Learned estimates of DFT results for possibly hypothetical materials

Crystal, Space group, Theory, Result
cubic Mg₃NF₃(100)/cubic CrN(100), -, ML-r2SCAN+rVV10 with HSE06 band edges, conduction offset (film less substrate) 1.65 eV
monoclinic Fe₃Bi₃At₃Se₄O₂, No. 11, ML-r2SCAN+rVV10, electron mass (along c) 5.8 m_e
trigonal Rb₂Ga₂Sb₂O₇, No. 164, ML-r2SCAN with spin–orbit coupling, conduction spin splitting coefficient α 0.0000 eV Å
SrYSbTe, R3m, ML-r2SCAN and r2SCAN+rVV10, highest polar longitudinal frequency 188 cm-1
monoclinic TiTa₅Nb₄, No. 11, ML-DFT (r2SCAN), permittivity at 633 nm (ε2) 10.1
trigonal Tb₂Mn₃N₇, No. 164, ML-DFT (r2SCAN), density 6.84 g/cm³
Ba2TbAlO5, P21, ML-DFT (r2SCAN), hole density of states mass 7.7 m_e
monoclinic Al₄Fe₂Sn₉F₃₆, No. 14, ML-DFT (r2SCAN), distance to the next conduction band 0.03 eV